All values below are estimates from a machine-learned model of what the named method would give, not calculations or measurements. Some random noise has been added.

Surrogate HSE06 puts the interstitial detachment energy (cost of moving the added interstitial far from the cluster, all species neutral) for Ti at an interstitial site attached to a monovacancy with three Be substituted in its first shell in diamond-cubic Ge (Fd-3m, No. 227) at 2.0 eV.
What does surrogate HSE06 give for the stepwise interstitial binding energy of a single BiV defect in Ge with the B interstitial attached (remark: all defects neutral)? 4.58 eV.
[surrogate HSE06] The interstitial-to-cluster binding energy for a single H interstitial bound to the vacancy-centred P4V cluster in α-germanium (remark: all defects neutral) is 1.6 eV.
In this work, the binding energy (positive if bound) for neutral defects for the platinum–copper complex (Pt_i–Cu_i) in diamond cubic Si at the surrogate HSE06 level is about 0.8 eV.
Next is a Ga–W defect pair (Ga_Si–W_Ge) in zinc-blende Si₀.₅Ge₀.₅ (ordered mixed crystal), where surrogate HSE06 puts the complex binding energy (neutral defects, > 0 is attractive) at about 0.08 eV.
Result for Sb$_{\mathrm{Ge}}$-Ba$_{\mathrm{Ge}}$ in zinc-blende SiGe (ordered alloy structure), surrogate HSE06 level, binding energy (positive if they attract) (between neutral defects): 1.28 eV.
The short answer is that the surrogate HSE06 binding energy (energy cost of separating the pair) for neutral pair from neutral constituents for interstitial Fe next to interstitial Ru in zinc-blende SiGe (F-43m, an ordered alloy) is about 0.9 eV.
Modelling a Hf–Ge defect pair (Hf_{Si}–Ge_{Si}) in diamond cubic elemental silicon with surrogate HSE06, one finds that the E_bind (neutral defects, positive means attraction) is 0.12 eV.
With surrogate HSE06, the binding energy (positive if they attract) (between neutral defects) for the complex formed by Si-site La and the S interstitial in zinc-blende SiGe (F-43m, ordered arrangement of the alloy atoms) is 1.6 eV.
The predicted pair binding energy (isolated defects minus complex) for neutral defects for a defect pair of substitutional Re and substitutional As (ReSi–AsSi) in silicon, using surrogate HSE06, is 1.5 eV.
If you need the capture energy (drop in energy on adding one neutral interstitial to the neutral cluster) for an extra C atom between lattice sites attached to a cluster of three Be substituted next to a vacancy in diamond cubic Si (Fd-3m), surrogate HSE06 gives about 3.8 eV.
Entry for the vacancy-centred GaBi3V cluster in diamond-cubic germanium: surrogate HSE06 total neutral-cluster binding energy = 5.3 eV.
The surrogate HSE06 number for the pairing energy for neutral pair from neutral constituents (energy released on pairing) of a S interstitial defect adjacent to a Sc interstitial defect (S<sub>i</sub>–Sc<sub>i</sub>) in zincblende Si<sub>0.5</sub>Ge<sub>0.5</sub> (F-43m, #216, ordered alloy phase) is about 1.14 eV.
